Calculated results with some random noise added

monoclinic HfO2, Mg_Hf-S_O pair / approximate HSE06 (remark: Mg_Hf–S_O(+4) may not be converged) / transition level above valence band (+4/+2): 1.36 eV